Machine-learning estimates, not calculations

We ran ML-HSE06 on the tin–aluminum complex (SnZr–AlZr) in m-ZrO<sub>2</sub> and found that its binding energy for Fermi level at the host's own trapped hole's level (isolated defects minus complex) is 0.15 eV.
When the sodium–carbon complex (Na<sub>i</sub>–C<sub>N</sub>) in sinoite (Si<sub>2</sub>N<sub>2</sub>O) is calculated with ML-HSE06, the binding energy for C<sub>N</sub> (q = -1) + Na<sub>i</sub> (q = +1) ⇌ (C<sub>N</sub>–Na<sub>i</sub>) (q = 0) (isolated defects minus complex) is 1.19 eV.
When the potassium–cadmium complex (KGe–CdGe) in quartz-type GeO<sub>2</sub> is calculated with ML-estimated HSE06 (remark: shallow levels aren't counted), the E<sub>c</sub> − ε(3−/5−) is 1.43 eV.
When vanadium hopping between interstitial positions in ZnO [No. 186] (wurtzite, charge state 0) is calculated with ML-predicted r2SCAN, the migration barrier is 1.04 eV.